Every entry in this file is a machine-learned estimate of what the listed functional would return, not a calculated or measured result. Some random noise has been added.

Applied to zinc on a host lattice site at the plane of contact between TaYO4 and Si(100) (remark: an idealized interface; a learned potential made the glass), estimated r²SCAN gives the segregation energy per atom (most stable interface position minus a position inside the semiconductor) as -0.1 eV.
Based on estimated r²SCAN, the best-site segregation energy for phosphorus on a host lattice site sitting between the HfGe (FeB type) film and the Si(110) surface (remark: an idealized interface) is estimated at -1.2 eV.
The table lists the estimated r²SCAN dopant segregation energy for one zirconium atom in an interstitial position at the interface between Mo3Ge and Si(100) (remark: an idealized interface) as about -3.51 eV.
Checked the estimated r²SCAN dopant segregation energy for one platinum atom in an interstitial position at the SiGe(110) face beneath a layer of Pt (remark: an idealized interface) and got -2.64 eV.
For an interstitial sodium atom where ZrW2 meets Si(110) (remark: an idealized interface), the segregation energy at the estimated r²SCAN level of theory is about -1.86 eV.
The estimated r²SCAN prediction for the segregation energy of an extra manganese atom between lattice sites at the junction of TiZrO4 and Ge(100) (remark: an idealized interface; a learned potential made the glass) is -1.5 eV.
